Values estimated by a neural network for known or invented materials (not first-principles results).

Formula; Theory; Remark; Formation energy [eV per atom]
amorphous Si46Ta42Sc12 oxynitride with 22% N; ML-r2SCAN; a learned potential made the glass; -2.53
amorphous gallium-tellurium-sulfur (27 at.% Ga, 27 at.% Te and 46 at.% S); ML-r2SCAN+D3; a learned potential made the glass; -0.41
amorphous silicon-antimony-tellurium (3 at.% Si, 8 at.% Sb and 89 at.% Te); ML-r2SCAN+D3; a learned potential made the glass; 0.09
amorphous Ti₁₆.₆Si₁₀.₁Sc₈O₆₅.₃; ML-r2SCAN; a learned potential made the glass; -3.08
amorphous Si56Al38Sc6 oxide; ML-r2SCAN; a learned potential made the glass; -3.02
amorphous Si₁₉.₈Y₉.₇Al₆.₅O₆₄; ML-r2SCAN; a learned potential made the glass; -3.20
amorphous Si64Al30Sr6 oxynitride with 40% N; ML-r2SCAN; a learned potential made the glass; -2.19
amorphous Sb9Ge14Se63Te14; ML-r2SCAN+D3; a learned potential made the glass; -0.09
amorphous germanium-silicon-antimony-tellurium-selenium (37 at.% Ge, 7 at.% Si, 3 at.% Sb, 12 at.% Te and 41 at.% Se); ML-r2SCAN+D3; a learned potential made the glass; -0.12
amorphous As27Ge8Si10Se27Te28; ML-r2SCAN+D3; a learned potential made the glass; -0.04
amorphous Si₁₇.₃Sr₁₆Y₈.₉O₄₅.₇N₁₂.₁; ML-r2SCAN; a learned potential made the glass; -2.86
amorphous Si₂₀.₉La₁₄.₁Sr₁.₁O₆₄; ML-r2SCAN; a learned potential made the glass; -3.28
amorphous Si₂₁.₄La₁₈.₃O₄₀.₄N₁₉.₉; ML-r2SCAN; a learned potential made the glass; -2.67
amorphous As64Ta18Mg18 oxide; ML-r2SCAN; a learned potential made the glass; -2.27
amorphous As53Te47; ML-r2SCAN+D3; a learned potential made the glass; 0.12
amorphous Ti oxynitride with 5% N; ML-r2SCAN; a learned potential made the glass; -2.52
amorphous silicon-arsenic-selenium (26 at.% Si, 15 at.% As and 59 at.% Se); ML-r2SCAN+D3; a learned potential made the glass; -0.29
amorphous gallium-antimony-selenium (15 at.% Ga, 26 at.% Sb and 59 at.% Se); ML-r2SCAN+D3; a learned potential made the glass; -0.34
amorphous Y₁₄.₄Si₁₄.₁Ta₆.₇O₆₁.₆N₃.₂; ML-r2SCAN; a learned potential made the glass; -3.19
amorphous germanium-arsenic-selenium (20 at.% Ge, 15 at.% As and 65 at.% Se); ML-r2SCAN+D3; a learned potential made the glass; -0.12
amorphous Ti₃₂.₄Al₄.₄O₄₆.₈N₁₆.₄; ML-r2SCAN; a learned potential made the glass; -2.19
amorphous S63Ta37 oxide; ML-r2SCAN; a learned potential made the glass; -2.35
amorphous Sr72Ir28 oxynitride with 12% N; ML-r2SCAN; a learned potential made the glass; -2.29
amorphous silicon-arsenic-antimony-tellurium-selenium (5 at.% Si, 19 at.% As, 10 at.% Sb, 15 at.% Te and 51 at.% Se); ML-r2SCAN+D3; a learned potential made the glass; -0.09
amorphous Si₃₃.₅Al₂.₅O₅₀.₆N₁₃.₄; ML-r2SCAN; a learned potential made the glass; -2.45
amorphous Mg37Si31Al32 oxide; ML-r2SCAN; a learned potential made the glass; -2.99
amorphous Si0.65Sc0.35O1.153N0.448; ML-r2SCAN; a learned potential made the glass; -2.59
amorphous germanium-antimony-tellurium (19 at.% Ge, 22 at.% Sb and 59 at.% Te); ML-r2SCAN+D3; a learned potential made the glass; 0.02
amorphous Al₂₁.₇Si₁₆.₄O₅₅.₁N₆.₈; ML-r2SCAN; a learned potential made the glass; -2.78
amorphous Si₂₉.₇La₃.₆Nb₂.₅O₅₀.₇N₁₃.₅; ML-r2SCAN; a learned potential made the glass; -2.53
amorphous Si₂₃.₂Al₁₁.₁Mg₁.₄O₆₄.₃; ML-r2SCAN; a learned potential made the glass; -2.96
amorphous Y43As29Ta20Sr8 oxide; ML-r2SCAN; a learned potential made the glass; -3.05